Predictions of a model fitted to DFT for known or invented materials (not simulated directly):

[ML-r2SCAN meta-GGA] Fr3Sr2F9 [R3m, #160]: m_h* = 12.0 m0
[ML-r2SCAN meta-GGA] Ba2ZnLu(BO3)3 [R-3]: m_h* = 4.5 m0
[ML-r2SCAN meta-GGA] Fr2NaMnH6 [P-3m1, #164]: m_h* = 18.1 m0
[ML-r2SCAN+rVV10] CsRb4AgP2 [P63/mmc]: m_h* = 2.45 m0
[ML-r2SCAN meta-GGA] Ba6Zn7F26 [Immm, #71]: m_h* = 4.4 m0
[ML-r2SCAN+U+rVV10] Cs3CuCl5 [I422, #97]: m_h* = 7.0 m0
[ML-r2SCAN meta-GGA] MgSe [F-43m]: m_h* = 1.31 m0
[ML-r2SCAN+rVV10] Ca3In2N4 [Pnnm, #58]: m_h* = 1.05 m0
[ML-r2SCAN meta-GGA] NaAsTeO6 [P-31c, #163]: m_h* = 8.4 m0
[ML-r2SCAN+U] LiAgTcCl6 [P-31c, #163]: m_h* = 2.29 m0
[ML-r2SCAN+rVV10] Ge4TeS3 [Pmn21, #31]: m_h* = 0.291 m0
[ML-r2SCAN meta-GGA] double perovskite Sr2AlSbO6: m_h* = 1.66 m0
[ML-r2SCAN+rVV10] C8H7BrClNO [P21/c, #14]: m_h* = 6.5 m0
[ML-r2SCAN meta-GGA] double perovskite LiNd2OsO6: m_h* = 4.1 m0
[ML-r2SCAN+U] MgMnV5O12 [P1, #1]: m_h* = 5.4 m0
[ML-r2SCAN meta-GGA] Li4WO5 [P-1]: m_h* = 4.4 m0